Rough figures, taken from calculations and perturbed at random

When the Mg_{Hf}–Nb_{Hf} center in monoclinic HfO2 is calculated with approximate hybrid DFT (HSE06), the binding energy (positive if they attract) (Mg_Hf(-2) + Nb_Hf(0) → Mg_Hf–Nb_Hf(-2)) is 0.19 eV. We ran approximate hybrid DFT (HSE06) on the N_{O}–F_{i} center in indium gallium zinc oxide InGaZnO4 [P2/m] (an ordered alloy) (remark: N_O–F_i(0) can rearrange into a lower defect; the host may rearrange around N_O–F_i(0); N_O–F_i can rearrange into a lower defect; F_i can rearrange into a lower defect) and found that its binding energy (positive if they attract) (N_O(0) + F_i(0) → N_O–F_i(0)) is 1.8 eV. We ran approximate hybrid DFT (HSE06) on the Au_{Si}–F_{i} center in Si and found that its binding energy (positive if they attract) (Au_Si(0) + F_i(+1) → Au_Si–F_i(+1)) is 0.96 eV. When F on N's site next to In on Ga's site in wurtzite GaN [P63mc] is calculated with approximate hybrid DFT (HSE06), the binding energy (positive if they attract) (F_N(0) + In_Ga(0) → F_N–In_Ga(0)) is 0.76 eV. When the B_{Al}–B_{Al} center in aluminum nitride AlN is calculated with approximate hybrid DFT (HSE06), the binding energy (positive if they attract) (Fermi level at the valence band's top) is 0.08 eV. We ran approximate hybrid DFT (HSE06) on Cl on O's site next to F on O's site in monoclinic ZrO2 [P21/c] and found that its binding energy (positive if they attract) (Fermi level at the conduction band's bottom) is 0.28 eV. We ran approximate hybrid DFT (HSE06) on the Ge_{Al}–Zr_{Al} center in α-Al2O3 and found that its binding energy (positive if they attract) (between neutral defects) is 2.41 eV. When the Zn_{Ga}–V_{In} center in CuAu-I ordered In0.5Ga0.5As [P-4m2] (an ordered alloy) is calculated with approximate hybrid DFT (HSE06) (remark: Zn_Ga–v_In(0) can rearrange into a lower defect; the host may rearrange around Zn_Ga–v_In(0); v_In can rearrange into a lower defect), the binding energy (positive if they attract) (between neutral defects) is 0.84 eV.